Surrogate-model predictions

Task: estimate the ML-predicted HSE06 result for a Li_i interstitial beside a B_Si substitution in 4H-SiC (P63mc).
Answer: binding energy (positive if they attract) (B_Si(-1) + Li_i(+1) → B_Si–Li_i(0)) 1.28 eV

Q: What does ML-predicted HSE06 give for a nearest-neighbor pair of a missing Hf atom and a W atom occupying a Hf site in polar orthorhombic HfO2 (Pca21) (remark: shallow levels aren't counted)?
A: The charge transition level (-2/-3) below the conduction band minimum is 2.16 eV.

Q: What does ML-HSE06 give for the B_Al-Mn_i complex in α-Al2O3?
A: The defect-pair binding energy for B_Al(0) + Mn_i(+1) → B_Al–Mn_i(+1) is 1.43 eV.

Task: estimate the ML-HSE06 result for the Ag_Si-Co_i complex in silicon (remark: shallow levels aren't counted).
Answer: transition level above valence band (+1/0) 0.39 eV

Task: estimate the estimated HSE06 result for Sn on C's site next to interstitial O in cubic diamond (C) (remark: shallow levels aren't counted).
Answer: 0/-2 ionization level above the VBM 3.8 eV

Q: What does estimated HSE06 give for the Sc_Si-Na_i pair in quartz (SiO2) (P3221) (remark: shallow levels aren't counted)?
A: The ε(+1/0) referenced to the valence band edge is 0.67 eV.

Task: estimate the ML-predicted HSE06 result for Mn migration by the interstitial mechanism in TiO2 (P42/mnm) (rutile, charge +2).
Answer: long-range migration barrier 1.1 eV

Q: What does ML-estimated HSE06 give for the nearest-neighbour configuration of Li on the Zn sublattice and a single Y atom replacing Zn in crystalline InGaZnO4, with Ga and Zn ordered in rows (remark: shallow levels aren't counted)?
A: The +1/0 charge-state transition energy above the VBM is 0.27 eV.

Q: What does estimated r2SCAN give for Zn(Ti) diffusing via V(Ti) in TiC (Fm-3m) (rock-salt)?
A: The hopping barrier for long-range diffusion is 4.91 eV.

Q: What does surrogate r2SCAN give for diffusing Ta interstitials carrying total charge +2 in tetragonal ZrO2?
A: The activation energy for migration is 2.09 eV.

Task: estimate the surrogate HSE06 result for carbon on the oxygen site next to strontium at a lanthanum site in hexagonal La2O3 (P-3m1).
Answer: fixed-charge binding energy (q = -2) -0.19 eV

Q: What does ML-estimated HSE06 give for I on Ge's site next to S on Ge's site in germanium?
A: The E_B (neutral) is 2.05 eV.

Task: estimate the ML-predicted HSE06 result for the 1NN complex of an interstitial K atom with substitutional S on the O site in wurtzite ZnO.
Answer: energy gain upon S_O(0) + K_i(+1) → S_O–K_i(+1) 0.09 eV

Q: What does ML-HSE06 give for a nearest-neighbor pair of a Mo_W substitution and C in place of one W atom in 2H-WSe2?
A: The binding energy (positive if they attract) (C_W(-2) + Mo_W(0) → C_W–Mo_W(-2)) is -0.08 eV.

Q: What does ML-predicted HSE06 give for a Be atom occupying an In site next to a Na_In substitution in zinc-blende InP (F-43m) (remark: shallow levels aren't counted)?
A: The thermodynamic charge transition level (0/-1) from the valence band is 0.18 eV.

Task: estimate the ML-predicted HSE06 result for the F interstitial in the first coordination shell of substitutional As on the Ga site in zinc-blende GaAs.
Answer: pair binding energy for a Fermi level at mid-gap 0.69 eV